Provenance: each value below was estimated by a machine-learned model emulating the named method, and none was calculated or measured. Some random noise has been added.

Q: What is the surrogate r2SCAN+rVV10 relaxed adhesion energy (work per area to split the interface, minimized over which surface keeps the impurity) for Al2O3(0001) (corundum structure) covered first with an amount of H equivalent to 1/2 ML and then with Ag(111) (remark: this method failed a lab check: a work of adhesion's change between two substrates)? A: 0.6 J/m2.
In surrogate r2SCAN, the relaxed work of adhesion associated with Ag(111) bonded to W2C(111) (ζ-Fe2N structure) with 12.2 Cl atoms per square nanometre in between (remark: not checked against measurements) is 0.8 J/m².
Evaluating the relaxed work of adhesion for Na(110) on corundum-type Al2O3(0001) with a sheet density of 1.0e15 O atoms per cm² trapped beneath the film (remark: not checked against measurements) with surrogate r2SCAN gives about 1.80 J/m2.
Result for the Cu(111)/C40-type TaSi2(0001) boundary decorated with N at an areal density of 2.5 nm^-2 (remark: this method has passed no lab check, and failed one on pairs that react), surrogate r2SCAN+rVV10 level, relaxed separation work (lower of the values for leaving the impurity on the film or on the substrate): 2.8 J/m2.
Surrogate r2SCAN+rVV10 puts the relaxed work of separation (cost per unit area of detaching the film, with the impurity on the more favourable face) for W(110) in contact with Sr-ended cubic perovskite-type SrVO3(001) across an interface containing N at 10.3 atoms per nm² (remark: this method has passed no lab check, and failed one on pairs that react) at 1.67 J/m².
[surrogate r2SCAN+rVV10] The relaxed separation energy per unit area for CoAl(110) on rhombohedral MoB2-type MoB2(01-12) with Cr at 3/4 monolayer coverage trapped beneath the film (remark: this method has passed no lab check, and failed one on pairs that react) is 4.3 J/m2.
Question: For a film of Os(0001) on B-type pentoxide-type Nb2O5(111) with a sheet density of 6.0e14 H atoms per cm² at the interface (remark: this method failed a lab check: a work of adhesion's change between two substrates), what is the relaxed separation work in surrogate r2SCAN+rVV10? Answer: about 1.37 J/m2.
The surrogate r2SCAN+rVV10 work of separation (relaxed, with the impurity staying on whichever surface gives the lower energy) for SiC(110) (zinc blende structure) covered first with 7.5 atoms of F per square nanometre and then with TiN(001) (remark: this method failed its lab check) is about 1.4 J/m2.
[surrogate r2SCAN+rVV10] The film-substrate work of separation (including relaxation, with the impurity remaining on the surface where it is more stable) for Pd(001)/delafossite-type PtCoO2(11-20) with a sheet density of 4.6e14 F atoms per cm² between film and substrate (remark: this method has passed no lab check, and failed one on pairs that react) is 1.9 J/m2.
Within surrogate r2SCAN+rVV10, the relaxed separation energy per unit area for CuAu(101) deposited over H at 8.9 atoms per nm² on rhombohedral oxyfluoride-type YOF(0001) (remark: this method failed a lab check: a work of adhesion's change between two substrates) comes to 0.6 J/m2.
In this work, the relaxed separation work (lower of the values for leaving the impurity on the film or on the substrate) for an overlayer of Y(0001) on YF3(010) (β-YF3 structure) with 8.1 atoms of B per square nanometre at the buried interface (remark: this method failed a lab check: a work of adhesion's change between two substrates) at the surrogate r2SCAN+rVV10 level is about 0.84 J/m².
Applied to SiO2(101) (α-cristobalite structure) covered first with 2.4e14 Cr atoms per square centimetre and then with Au(001) (remark: not checked against measurements), surrogate r2SCAN gives the relaxed separation work as about 0.06 J/m².
Evaluating the work of separation for the interface between Au(111) and MoC(10-10) (tungsten carbide structure) containing N impurities at 1.3e15 cm⁻² (remark: not checked against measurements) with surrogate r2SCAN gives about 0.03 J/m2.
The surrogate r2SCAN prediction for the work of adhesion (energy per area to part the interface into relaxed surfaces, leaving the impurity where the energy is lower) of Al(111) deposited over a sheet density of 1.2e15 Al atoms per cm² on rhombohedral trifluoride-type AlF3(01-12) (remark: not checked against measurements) is 0.50 J/m2.
The predicted relaxed interfacial work of separation for the Ag(001)-on-molybdenum disilicide-type WSi2(001) interface carrying 1.4e15 atoms/cm² of S (remark: this method has passed no lab check, and failed one on pairs that react), using surrogate r2SCAN+rVV10, is 1.22 J/m2.
With exchange and correlation described by surrogate r2SCAN+rVV10, the impurity-modified work of separation for a layer of Ir(111) on a substrate of Ta2O5(111) (B-type pentoxide structure) with 2.0 atoms of Cl per square nanometre sandwiched between them (remark: this method failed a lab check: a work of adhesion's change between two substrates) is 0.3 J/m2.
In this work, the relaxed work of adhesion for the Pd(111)/IrO2(110) (rutile structure) junction incorporating 3.8e14 atoms/cm² of N (remark: this method has passed no lab check, and failed one on pairs that react) at the surrogate r2SCAN+rVV10 level is about 2.0 J/m2.
